Crystal & Symmetry & Case & Theory & Remark & Donor level (+/0) below E$_c$ [eV] \\
\hline
N2 Sr1 Ti1 & P4/nmm & vanadium-on-strontium substitution & ML-HSE06 & further charges may be stable & 0.43 \\